Machine-learning estimates, not calculations

- Ce(001) on a C49-structured HfSi₂(101) substrate: ML-r²SCAN+rVV10 (remark: this method has passed no lab check, and failed one on pairs that react) ideal work of separation 2.9 J/m2
- Pb(001) on a X1 oxyorthosilicate-structured La₂SiO₅(100) substrate: ML-r²SCAN+rVV10 (remark: this method failed a lab check: a work of adhesion's change between two substrates) ideal work of separation 0.6 J/m2